Machine-learning estimates, not calculations

Within ML-estimated r2SCAN+rVV10, RuAl(110) on YB-ended aluminium diboride-structured YB2(11−21) (remark: this method has passed no lab check, and failed one on pairs that react) is found to have a work of separation of 3.85 J/m².
P4/mmm CoPt(100) on P4/nmm CuMnAs(100) was studied in ML-estimated r2SCAN+rVV10, where its work of separation equals 3.57 J/m².
Sr2Ta2O7(010) on a LaTaO4(001) substrate was studied in ML-estimated r2SCAN+rVV10, where its work of separation equals 1.45 J/m².
Within ML-estimated r2SCAN+rVV10, Pm-3m RbCaF3(100) on I4/mmm OsAl2(001) is found to have a work of separation of 1.17 J/m².
Within ML-estimated r2SCAN+rVV10, Hf(10-10) on a TmAu(100) substrate is found to have a work of separation of 3.29 J/m².
AlB2(10-12) on a ScAl3(110) substrate was studied in ML-estimated r2SCAN+rVV10, where its work of separation equals 2.51 J/m².
Within ML-estimated r2SCAN+rVV10, LaSe(100) on an AlAs(100) substrate (remark: this method failed a lab check: work of separation) is found to have a work of separation of 1.17 J/m².
Within ML-estimated r2SCAN+rVV10, V3Sn(110) on a NbRh3(111) substrate is found to have a work of separation of 5.08 J/m².
Ho(0001) on a cubic HfO2(111) substrate was studied in ML-estimated r2SCAN+rVV10 (remark: this method failed a lab check: work of separation), where its work of separation equals 2.14 J/m².
Within ML-estimated r2SCAN+rVV10, P42/mnm IrO2(110) on Fm-3m TiC(100) is found to have a work of separation of 2.68 J/m².
Bi2Se3(0001) on a SnF3(111) substrate was studied in ML-estimated r2SCAN+rVV10, where its work of separation equals 0.16 J/m².
Pd(001) on rhombohedral MoB2-structured MoB2(10−14) was studied in ML-estimated r2SCAN+rVV10 (remark: this method has passed no lab check, and failed one on pairs that react), where its work of separation equals 3.97 J/m².